{"compound": "Ca3VN3", "space_group": "No. 63", "system": "Si-on-N substitution, at the allowed chemical potentials that minimize its formation energy", "method": "ML-r2SCAN with HSE06 band edges", "remark": "further charges may be stable", "formation energy with Fermi level in mid gap [eV]": 3.14}
{"compound": "Rh5Pt5In2", "space_group": "C2/m", "system": "(311) surface", "method": "ML-r2SCAN meta-GGA", "work function [eV]": 5.03}
{"compound": "Ti4SnSb", "space_group": "No. 187", "method": "ML-r2SCAN meta-GGA", "remark": "without LO-TO splitting", "top optical phonon [cm-1]": 289}
{"compound": "MgBeSn2As4", "space_group": "No. 82", "system": "Al-on-Mg substitution", "method": "ML-HSE06 hybrid DFT", "remark": "further charges may be stable", "transition level above valence band (+1/0) [eV]": 1.26}
{"compound": "Li3PdGa", "space_group": "P21/m", "system": "(100) surface", "method": "ML-RPBE", "adsorption energy of H by RPBE [eV]": -0.29}
{"compound": "Sc12Ni6Al", "space_group": "No. 38", "method": "ML-r2SCAN meta-GGA", "plasma frequency [eV]": 1.66}
{"compound": "K7O2I2Cl", "space_group": "I4/mmm", "method": "ML-r2SCAN+rVV10", "hole mass [m_e]": 1.89}
{"compound": "CaLaY2Mg10Ni2", "space_group": "No. 65", "method": "ML-r2SCAN meta-GGA", "bulk modulus [GPa]": 42.3}
{"compound": "Na3YF6", "space_group": "No. 14", "system": "(110) facet", "method": "ML-r2SCAN+rVV10", "surface energy [J/m2]": 0.59}
{"compound": "ordered Cd0.875Zn0.125Te", "space_group": "No. 216", "system": "In-on-Cd substitution", "method": "ML-r2SCAN+rVV10 with HSE06 band edges", "remark": "further charges may be stable", "transition level above valence band (+1/0) [eV]": 1.60}
{"compound": "Rb3Ca2Sb4SF25", "space_group": "No. 166", "system": "Ca vacancy (v_{Ca}) diffusion, ion charge: 2, path: the easiest", "method": "ML-HSE06 on a learned potential's paths", "migration barrier [eV]": 1.78}
{"compound": "Y2ZnO4", "space_group": "No. 139", "method": "ML-r2SCAN meta-GGA", "remark": "without LO-TO splitting", "top optical phonon [cm-1]": 653}
{"compound": "Ce3HgNi3", "space_group": "No. 11", "method": "ML-r2SCAN meta-GGA", "predicted band gap [eV]": 0.00}
{"compound": "rhombohedral gallium borate (10-14) on top of orthorhombic zinc orthostannate (010) [spinel (110)]", "method": "ML-r2SCAN+rVV10", "remark": "this method failed a lab check", "work of separation [J/m²]": 1.40}
{"compound": "Ca2YGa", "space_group": "No. 225", "system": "neutral Y vacancy defect, Y-rich regime", "method": "ML-r2SCAN+rVV10", "defect formation energy [eV]": 0.35}
{"compound": "Nb2Pt4Rh5Au", "space_group": "I4/mmm", "method": "ML-r2SCAN meta-GGA", "energy of formation [eV/atom]": -0.44}
{"compound": "InxAl1−xP (x = 0.6875)/In0.5Al0.5As0.875P0.125 interface on a (001) Si0.25Ge0.75 substrate", "method": "ML-HSE06+SOC", "remark": "this method failed a lab check", "electron barrier from the first layer into the second [eV]": -0.09}
{"compound": "Mg3Be2CdSn6As12", "space_group": "No. 154", "method": "ML-r2SCAN+rVV10", "mean lattice thermal conductivity with one isotope of each element at 300 K by the Boltzmann equation in r2SCAN [W/(m K)]": 5.0}
{"compound": "Eu on H-terminated diamond(111)", "method": "ML-r2SCAN meta-GGA", "interface energy [J/m²]": -0.55}
{"compound": "AlCo6Si3W30", "space_group": "P-3m1", "method": "ML-r2SCAN meta-GGA", "energy of formation [eV/atom]": 0.00}
{"compound": "titanium dioxide (110) (P4_2/mnm)/rhombohedral aluminum fluoride (01-12) heterointerface", "method": "ML-r2SCAN+rVV10 with HSE06 band edges", "valence offset (film less substrate) [eV]": 3.49}
{"compound": "Sr2MgWO6", "space_group": "No. 87", "system": "O vacancy defect", "method": "ML-r2SCAN with HSE06 band edges", "remark": "further charges may be stable", "transition level above valence band (+1/0) [eV]": 3.93}
{"compound": "CoRh2", "space_group": "C2/m", "method": "ML-r2SCAN meta-GGA", "plasma frequency [eV]": 5.07}
{"compound": "a-Al2O3–largely disordered Ta3Sr interface", "method": "ML-r2SCAN meta-GGA", "remark": "a learned potential made the glass", "unrelaxed work of separation [J/m²]": 3.63}
{"compound": "Tb6Fe5Be7", "space_group": "No. 51", "system": "(100) facet", "method": "ML-r2SCAN meta-GGA", "work function [eV]": 3.18}
{"compound": "YAlO3 perovskite", "system": "(121) facet", "method": "ML-GGA-PBEsol", "ionization energy [eV]": 6.60}
{"compound": "Rh2Ge on Ga2AsP(001)", "method": "ML-r2SCAN meta-GGA", "interface energy [J/m²]": 0.68}
{"compound": "cubic aluminum phosphide (110)/cubic TbNiSb (110) heterointerface", "method": "ML-r2SCAN+rVV10 with HSE06 band edges", "remark": "4f levels left out", "valence offset (film less substrate) [eV]": -1.21}
{"compound": "MgNiI6O16", "space_group": "No. 14", "method": "ML-r2SCAN meta-GGA", "hole mass [m_e]": 8.6}
{"compound": "InxGa1−xAs (x = 0.375)/Zn0.9375Mg0.0625Se0.25Te0.75 interface on a (001) Zn0.25Cd0.75Se substrate", "method": "ML-HSE06+SOC", "remark": "this method failed a lab check", "hole barrier from the first layer into the second [eV]": 0.33}
{"compound": "amorphous silicon phosphorus oxide (P/(Si+P) = 0.03)", "method": "ML-r2SCAN meta-GGA", "remark": "a learned potential made the glass", "static dielectric constant": 3.79}
{"compound": "Ga3TaO7", "space_group": "No. 63", "system": "(011) facet, from the bulk band edges", "method": "ML-HSE06 hybrid DFT", "ionization energy [eV]": 8.67}